Values estimated by a neural network for known or invented materials (not calculations).

triclinic Al2ZnSnTe3As6 (P-1), missing As atom (V_As) / ML-HSE06 (remark: further charges may be stable) / transition level above valence band (0/-1): 0.50 eV
Nb3Sn (111) (Pm-3n) grown on Bi4Se3 (0001) (R-3m) / ML-r2SCAN+rVV10 (remark: this method failed a lab check) / work of separation: 2.66 J/m²
monoclinic Tl2Li3IrO6 (C2/m) / ML-r2SCAN / predicted band gap: 0.05 eV
trigonal tantalum oxydichloride (P31m) / ML-r2SCAN+rVV10 / hole mass: 10.3 m_e
orthorhombic Li3MgMn2Sb2O9 (P212121) / ML-r2SCAN+U / electron effective mass: 0.53 electron masses
Pnma YScO3(001) on P4/nmm BiOI(001) / ML-r2SCAN+rVV10 with HSE06 band edges / valence offset (film less substrate): 0.48 eV
amorphous silicon boron oxynitride (B/(Si+B) = 0.43, N/(N+O) = 0.55) / ML-r2SCAN+rVV10 (remark: a learned potential made the glass) / density: 2.40 g/cm³
monoclinic Cu2MnF4 (P2) / ML-r2SCAN+U+rVV10 / electron effective mass: 0.65 electron masses